Surrogate-model predictions

formula & symmetry & system & functional & remark & result \\
\hline
zinc(II) oxide (ZnO) & - & Ta-for-Zn substitution next to a Sb-for-Zn substitution & ML-HSE06 & shallow levels aren't counted & transition level above valence band (+2/+1) 2.33 eV \\
3C-silicon carbide & - & Pd-for-Si substitution next to a N-for-C substitution & ML-estimated HSE06 & - & binding energy (positive if they attract) (between neutral defects) 2.44 eV \\
2H-WS2 & P63/mmc & La on W's site next to Ti on W's site & estimated HSE06 & - & binding energy (positive if they attract) (La_W(0) + Ti_W(0) → La_W–Ti_W(0)) 1.01 eV \\
hafnium dioxide (HfO$_{2}$) & #29 & Si-for-Hf substitution next to a Lu-for-Hf substitution & ML-HSE06 & - & binding energy (positive if they attract) (Lu_Hf(-1) + Si_Hf(-1) → Lu_Hf–Si_Hf(-2)) 0.06 eV \\
aluminum nitride (AlN) & - & Mo-for-Al substitution next to a K-for-Al substitution & estimated HSE06 & shallow levels aren't counted & transition level above valence band (-2/-3) 5.56 eV \\
α-quartz silicon dioxide & #154 & Na interstitial defect next to a K interstitial defect & ML-estimated HSE06 & - & binding energy (positive if they attract) (K_i(+1) + Na_i(+1) → K_i–Na_i(+2)) -0.96 eV \\
cubic cerium(IV) oxide & - & Se-for-O substitution next to a La-for-Ce substitution & ML-HSE06 & - & binding energy (positive if they attract) (La_Ce(-1) + Se_O(+4) → La_Ce–Se_O(+3)) 1.02 eV \\
HfZrO4 & Pc & interstitial Li next to interstitial O, an ordered alloy & surrogate HSE06 & - & binding energy (positive if they attract) (between neutral defects) 2.86 eV \\